Learned estimates of DFT results

[ML-r²SCAN] SrTmO₂I (space group Cmcm): electron band mass = 0.53 mₑ
[ML-r2SCAN+rVV10] AgInSnSe₄ (space group I4̄): electron band mass = 0.160 mₑ
[ML-r2SCAN+U+rVV10] CsTiCl₃ (space group C2/c): electron band mass = 14.4 mₑ
[ML-r2SCAN+rVV10] C₁₃H₁₆O₄S₂ (space group P2₁): electron band mass = 7.8 mₑ
[ML-r²SCAN] KHfIO₆ (space group P312): electron band mass = 0.80 mₑ
[ML-r2SCAN+rVV10, without spin-orbit coupling, over all directions] Rb₂Ge₂Te₅ (space group I4̄2m): electron band mass = 0.49 mₑ
[ML-r2SCAN+U] Ca2SnO4 (space group Pbam): electron band mass = 0.40 mₑ
[ML-HSE06 with spin-orbit coupling where it matters, over all directions] Mg₃FeInN₄ (space group Pna2₁): electron band mass = 1.45 mₑ